{"formula": "Ba0.5Pb0.5Zr0.25Hf0.75O3/PbTiO3 on PbHf0.75Ti0.25O3(001)", "xc": "an ML model of a dielectric-dependent hybrid+SOC", "remark": "this method failed a lab check", "E_c(PbTiO3) - E_c(Ba0.5Pb0.5Zr0.25Hf0.75O3) [eV]": -1.36}